Calculated results with some random noise added

We ran approximate HSE06 on the Si vacancy and a single Zr atom replacing Si on neighbouring sites in α-quartz SiO2 (P3221) (remark: Zr_Si–v_Si can rearrange into a lower defect) and found that its binding energy (positive if they attract) (between neutral defects) is 2.22 eV. When La substituting for Zr directly beside the N-on-O substitution in HfZrO4 (Pc) (an ordered alloy) is calculated with approximate HSE06 (remark: La_Zr–N_O(+4) has rearranged away from the named sites; La_Zr–N_O(+4) may not be converged; the host may rearrange around N_O(+5); N_O(+5) may not be converged), the fixed-charge binding energy for La_Zr(-1) + N_O(+5) → La_Zr–N_O(+4) is 1.29 eV. We ran approximate HSE06 on F substituting for C adjacent to a single Be atom replacing Si in 4H-SiC and found that its charge-conserving binding energy for Be_Si(-2) + F_C(+1) → Be_Si–F_C(-1) is 3.11 eV. When a complex of substitutional C on the Ga sublattice and F substituting for N in wurtzite GaN is calculated with approximate HSE06, the neutral binding energy is 1.21 eV. We ran approximate HSE06 on the In_Hf-H_i pair in monoclinic HfO2 and found that its neutral-state association energy is 5.5 eV. We ran approximate HSE06 on the Li_Ga-H_i complex in monoclinic Ga2O3 (remark: the host may rearrange around Li_Ga–H_i(+2)) and found that its binding energy of the +2 complex is 0.16 eV. When C on Si's site next to interstitial F in c-Si is calculated with approximate HSE06, the binding energy at E_F = the valence band's top is 0.39 eV. When the 1NN complex of the F interstitial with Nb on the Zr sublattice in monoclinic ZrO2 is calculated with approximate HSE06 (remark: Nb_Zr–F_i can rearrange into a lower defect; F_i can rearrange into a lower defect), the stabilization energy of the pair in Nb_Zr(-1) + F_i(-1) → Nb_Zr–F_i(-2) is -0.27 eV. When the Ti_Al substitutional defect and a single Mg atom replacing Al on neighbouring sites in α-Al2O3 is calculated with approximate HSE06, the binding energy associated with Mg_Al(-1) + Ti_Al(-1) → Mg_Al–Ti_Al(-2) is -0.55 eV. When an O vacancy next to a missing Si atom in zircon-type HfSiO4 is calculated with approximate HSE06 (remark: v_O–v_Si(+2) can rearrange into a lower defect; the host may rearrange around v_O–v_Si(+2); v_O–v_Si can rearrange into a lower defect; v_Si(0) can rearrange into a lower defect; v_Si can rearrange into a lower defect), the binding energy for v_O(+2) + v_Si(0) → v_O–v_Si(+2) is 3.33 eV.